ML estimates (not calculations)

| Formula | Symmetry | Method | Modulus of rigidity [GPa] |
|---|---|---|---|
| Cu2RuO4 | P-1 | ML-r²SCAN | 54 |
| hexagonal YPd₂Zn | #194 | ML-r²SCAN | 37 |
| trigonal LiZn₂ScS₄ | #156 | ML-r2SCAN+rVV10 | 30 |
| rhombohedral CuNi₄ | #166 | ML-r²SCAN | 95 |
| Ag2ZrIn | P4mm | ML-r²SCAN | 38 |
| Sc5AsP4 | Immm | ML-r2SCAN+rVV10 | 70 |
| GeBr4 | P21/c | ML-r2SCAN+rVV10 | 4.8 |
| Mg2AlS2 | R-3m | ML-r2SCAN+rVV10 | 23 |
| Sc3PdCu2 | P-3m1 | ML-r²SCAN | 42 |
| monoclinic Bi₃MoO₆Cl₃ | #11 | ML-r²SCAN | 30 |
| Ho5B2C5 | P4/ncc | ML-r²SCAN | 75 |
| Ba5InGa8 | R-3m | ML-r²SCAN | 24 |
| rhombohedral FeRh₃O₆ | #146 | ML-r2SCAN+U | 94 |
| YPd4 | I4/m | ML-r²SCAN | 48 |
| MgInO(PO4) | Pnnm | ML-r2SCAN+rVV10 | 49 |
| triclinic Bi₂GeTeO₈ | #2 | ML-r2SCAN+rVV10 | 71 |
| monoclinic Nd₄Mg₃Co₂ | #10 | ML-PBEsol | 20 |
| cubic Er₂Zr₂O₇ | #227 | ML-r²SCAN | 98 |
| hexagonal HfZrGe | #189 | ML-r²SCAN | 84 |
| cubic Ce₃Ag₃As₄ | #220 | ML-r²SCAN | 40 |
| Al21Fe2Co2Cu7 | P-6c2 | ML-r²SCAN | 73 |
| tetragonal Nd₂PbAs₃ | #139 | ML-r2SCAN+rVV10 | 38 |
| orthorhombic Sc₃Zr₄NiSi₅SbS₅ | #63 | ML-r²SCAN | 70 |
| TaCo2Cu | Fm-3m | ML-r²SCAN | 91 |